Estimates for ideal, clean interfaces

Crystal; Functional; Remark; Interfacial work of separation [J/m²]
YB-terminated YB₂(112̄1) covered by Be(0001); ML-estimated r2SCAN+rVV10; this method has passed no lab check, and failed one on pairs that react; 2.93
Pmmn RuB2(001) on P42/mnm TiO2(110); ML-estimated r2SCAN+rVV10; this method failed a lab check: work of separation; 1.23
tetragonal CdZnTe₂(100) [zincblende (110)]/hexagonal ZnO(0001)B stack; ML-estimated r2SCAN+rVV10; -; 0.88
α-Ti₂Se(110)/body-centered cubic Ta(110) stack; ML-estimated r2SCAN+rVV10; -; 3.65
cubic Si(110)/tetragonal BaSrTi₂O₆(100) [perovskite (110)] stack; ML-estimated r2SCAN+rVV10; -; 1.77
Fm-3m Rh(100) on Pmmn Cu3Ge(001); ML-estimated r2SCAN+rVV10; -; 4.11
cubic La(110)/cubic LaRu₂(110) stack; ML-estimated r2SCAN+rVV10; -; 3.28
pyrite-type PdSb₂(110)/rhombohedral BiAlO₃(112̄0) stack; ML-estimated r2SCAN+rVV10; this method failed a lab check: work of separation; 1.05
hexagonal MnAs(101̄0)/C49 HfGe₂(001) stack; ML-estimated r2SCAN+rVV10; -; 1.48
trigonal Ag₂F(101̄0)/B1 MgO(100) stack; ML-estimated r2SCAN+rVV10; this method failed a lab check: work of separation; 1.35
tetragonal Sr₂ZnN₂(001)/trigonal Pr₂O₂S(011̄1) stack; ML-estimated r2SCAN+rVV10; -; 1.11
Pnnm FeP2(010) on Pnma Ca2Sn(001); ML-estimated r2SCAN+rVV10; -; 1.48
L12 PaIr₃(111)/MAX-phase Ti₂GaN(0001) stack; ML-estimated r2SCAN+rVV10; -; 5.79
OsB₂(210) covered by Cd(0001); ML-estimated r2SCAN+rVV10; this method has passed no lab check, and failed one on pairs that react; 1.87
hexagonal close-packed Lu(101̄0)/Cu3Au-type NbIr₃(100) stack; ML-estimated r2SCAN+rVV10; -; 5.38
monoclinic Ni₅Ge₃(110)/hexagonal WC(101̄1) stack; ML-estimated r2SCAN+rVV10; -; 3.79